Estimated by a model fitted to DFT

## Pt2Ge3(100)/tin(100) interface
ML-predicted r2SCAN+rVV10 results
work of separation: 1.98 J/m²

## iron(II,III) oxide (110)/monoclinic gallium oxide (100) interface
ML-predicted r2SCAN+rVV10 results
remark: this method failed a lab check: work of separation
work of separation: 1.06 J/m²

## R-3 Pd20Te7(01-12) on Fm-3m BaO(100)
ML-predicted r2SCAN+rVV10 results
remark: this method failed a lab check: work of separation
work of separation: 0.93 J/m²

## zirconium dihydride (101)/calcium chloride (110) interface
ML-predicted r2SCAN+rVV10 results
remark: this method failed a lab check: work of separation
work of separation: 0.36 J/m²

## Im-3m Ir3Ge7(100) on P42/ncm AuBr(001)
ML-predicted r2SCAN+rVV10 results
remark: this method failed a lab check: work of separation
work of separation: 0.52 J/m²

## Im-3m Na(110) on P63/mcm Mn5Ge3(10-10)
ML-predicted r2SCAN+rVV10 results
work of separation: 1.17 J/m²

## V2GaC(10-10)/zirconium silicate (100) interface
ML-predicted r2SCAN+rVV10 results
remark: this method failed a lab check: work of separation
work of separation: 0.68 J/m²

## iridium(110)/Nb3B2(110) interface
ML-predicted r2SCAN+rVV10 results
work of separation: 5.59 J/m²